Crystal & Space group & Case & Functional & Formation energy E_f [eV] \\
\hline
KHf2(AsO4)3 & R-3c, No. 167 & neutral oxygen vacancy defect, O-rich limit & ML-r²SCAN & 2.8 \\